{"formula": "Si15H18BrRbO", "sg": "P-1", "xc": "ML-r2SCAN+rVV10 shifted to the HSE06 gap", "predicted absorption onset relative to the band gap [eV]": 0.103}
{"formula": "K6EuBr4Cl4", "sg": "Fm-3m, cubic", "xc": "ML-r2SCAN+rVV10 shifted to the HSE06 gap", "predicted absorption onset relative to the band gap [eV]": 0.875}